At the ML-r2SCAN meta-GGA level, a neutral Ge vacancy in Hf2GeC (P63/mmc) (Ge-rich) shows a formation energy E_f of 2.10 eV.
According to ML-r2SCAN meta-GGA, a neutral Y-site vacancy in YFe3B4 (#6) (Y-rich) has a formation energy E_f of 3.89 eV.